{"formula": "amorphous SiO2–HfO2 dielectric stack incorporating a layer of Ac–Ga–O with cation fractions of 75% Ac and 25% Ga", "xc": "ML-r²SCAN", "remark": "a learned potential made the glass; this method failed a lab check; the HfO2 is largely crystalline", "threshold shift [V]": -0.498}
{"formula": "SrPt2GeSn", "sg": "P-3m1", "xc": "ML-r²SCAN", "plasma frequency [eV]": 5.21}
{"formula": "SmEu10Ag4Pd9", "sg": "C2", "xc": "ML-r²SCAN", "remark": "4f levels left out", "predicted band gap [eV]": 0.00}
{"formula": "MnTiN", "sg": "P4/nmm", "xc": "ML-r²SCAN", "bulk modulus [GPa]": 162}
{"formula": "AlP/Al0.5625Ga0.4375As on InAs(001)", "xc": "ML-HSE06 + spin-orbit coupling", "remark": "this method failed a lab check", "hole barrier from the first layer into the second [eV]": -0.41}
{"formula": "Mg2Al5Zn8In5", "sg": "Immm", "xc": "ML-r²SCAN", "predicted band gap [eV]": 0.00}
{"formula": "Zn3Al4O9", "sg": "R3m", "xc": "ML-r²SCAN", "mean electron effective mass [m_e]": 0.38}
{"formula": "BaCaAl4O8", "sg": "Imm2", "xc": "ML-HSE", "electronic permittivity": 2.83}
{"formula": "AuPd4Ga", "sg": "Cmmm", "xc": "ML-r²SCAN", "formation energy [eV/atom]": -0.34}
{"formula": "Ce4MgN5", "sg": "I4/m", "case": "(101) surface", "xc": "ML-r2SCAN+rVV10", "work function [eV]": 2.44}
{"formula": "crystalline NbWC2 on amorphous SiO2", "xc": "ML-r²SCAN", "remark": "a learned potential made the glass; this method failed a lab check", "effective work function [eV]": 4.12}
{"formula": "Pb2VBr6", "sg": "R-3", "xc": "ML-r2SCAN+U+rVV10 and PBEsol+U", "electronic permittivity": 4.98}
{"formula": "Ca2PtN2", "sg": "I4/mmm", "case": "neutral vacancy on the N sublattice, N-rich chemical potentials", "xc": "ML-r²SCAN", "formation energy [eV]": 1.46}
{"formula": "Tm4MgTi2BeO12", "sg": "Pnnn", "xc": "ML-r2SCAN+rVV10", "formation energy [eV/atom]": -3.64}
{"formula": "In0.3125Al0.6875N/Al0.875Ga0.125N on Al0.5625Ga0.4375N(0001)", "xc": "ML-HSE06 + spin-orbit coupling", "remark": "this method failed a lab check", "hole barrier from the first layer into the second [eV]": 0.66}
{"formula": "amorphous SiO2 with a crystalline Ta3Mo overlayer", "xc": "ML-r²SCAN", "remark": "a learned potential made the glass; this method failed a lab check", "effective work function [eV]": 4.10}
{"formula": "Re(0001) on LaOCl(001) (matlockite structure)", "xc": "ML-r2SCAN+rVV10 with HSE06 band edges", "electron barrier [eV]": 1.70}
{"formula": "LaTi2Ga4", "sg": "I4/mmm", "xc": "ML-r2SCAN, quasi-harmonic to first order", "mean linear thermal expansion at 300 K by r2SCAN [10⁻⁶/K]": 13.1}
{"formula": "In(001)/monolayer BiOCl junction", "xc": "ML-r2SCAN+rVV10", "unrelaxed work of separation [J/m²]": 0.27}
{"formula": "Al5Cu3Ag2Te5S5", "sg": "I4mm", "case": "La on the Te site", "xc": "ML-r2SCAN with HSE06 band edges", "remark": "further charges may be stable", "transition level above valence band (0/-1) [eV]": 1.12}
{"formula": "amorphous Mg-doped SiO2 (12 cation % Mg)", "xc": "ML-r2SCAN+rVV10", "remark": "a learned potential made the glass", "formation energy [eV/atom]": -2.96}
{"formula": "Pm-3m SrHg(110) on Fm-3m SnF3(100)", "xc": "ML-r2SCAN+rVV10", "remark": "this method failed a lab check", "work of separation [J/m²]": 1.89}
{"formula": "Li3Ti4Cr2N6", "sg": "Cmc2_1", "xc": "ML-r2SCAN, from the Fermi surface", "mean plasma frequency [eV]": 1.68}
{"formula": "rubidium hyperoxide", "sg": "I4/mmm", "xc": "ML-r²SCAN", "mean linear thermal expansion at 300 K [ppm/K]": 35.3}